Estimates, from a fitted model

compound | ML-estimated band gap [electronvolts]
Cs2AgBiBr3.12I2.88 is 2.06
NaPSe2 is 2.07
Pr3Ga5O12 is 4.29
Sr3Co2S2O4 is 1.23
KSr2Fe2P3 is 0.34
Sc0.1Bi8.9S6O7.5 is 1.32
HgCrH2O5 is 2.49
TiAs2S6 is 1.41
ZnBeGe0.1Si1.9P4 is 2.09
Ag8Te6Sn is 0.51
Nd2BaOsO6 is 0.80
BaCuScO3 is 3.30
CaLa1.84Ce0.16Ti3O10 is 3.28
Rb2NaBMo3O12 is 3.52
SClCd is 3.01
Ba2YCoCu2O7 is 1.23
BaNa2SnS2Se2 is 2.74
Ba1.5Sr0.5NiWO6 is 3.15
Na2SnWO6 (space group Pnn2) is 3.53
CaErO2I is 5.08
TiFe0.1Mo0.15S2 is 0.07
Tb(LiTe)3 is 1.59
Te0.3Rh0.67S1.7 is 1.17
KF0.92H0.08 is 9.90
Ca3S4 is 2.73
CdMg0.9Ca0.1Si2As4 is 1.80
O2.7Te0.3H2 is 4.12
In2SeCl6 is 3.28
Cs3Nb2AsSe10.6S0.4 (space group Cc) is 1.38
Sr2CuO4 is 0.85
Pb0.2In0.8Te0.45Se0.35S0.2 is 0.93
KRb2VCl6 is 2.47